{"compound": "non-crystalline aluminum hafnium lanthanum oxynitride (Al0.51Hf0.37La0.12O1.376N0.206)", "method": "ML-r2SCAN+rVV10", "remark": "a learned potential made the glass", "Young's modulus [GPa]": 139}
{"compound": "non-crystalline Zn0.48Ge0.27W0.15Si0.1Ox", "method": "ML-r2SCAN+rVV10", "remark": "a learned potential made the glass", "Young's modulus [GPa]": 67}
{"compound": "non-crystalline P0.79Si0.21Ox", "method": "ML-r2SCAN+rVV10", "remark": "a learned potential made the glass", "Young's modulus [GPa]": 55}
{"compound": "non-crystalline tantalum zinc oxynitride (Ta0.76Zn0.24O0.897N0.828)", "method": "ML-r2SCAN+rVV10", "remark": "a learned potential made the glass", "Young's modulus [GPa]": 129}
{"compound": "amorphous Y56Zr40Nb4 oxide", "method": "ML-r2SCAN+rVV10", "remark": "a learned potential made the glass", "Young's modulus [GPa]": 124}
{"compound": "non-crystalline silicon gallium oxynitride (Si0.52Ga0.48O0.573N0.791)", "method": "ML-r2SCAN+rVV10", "remark": "a learned potential made the glass", "Young's modulus [GPa]": 151}
{"compound": "amorphous Hf43Al41Ti16 oxide", "method": "ML-r2SCAN+rVV10", "remark": "a learned potential made the glass", "Young's modulus [GPa]": 150}
{"compound": "a-W0.46Si0.27Ni0.19Mo0.08", "method": "ML-r2SCAN", "remark": "a learned potential made the glass; the modulus is about 15% above a fully relaxed glass's", "Young's modulus [GPa]": 212}